# A fitted model's guesses

| Crystal | Space group | Theory | Plasma frequency ω_p [eV] |
|---|---|---|---|
| Ir9Ca5 | R-3m | ML-r2SCAN | 2.90 |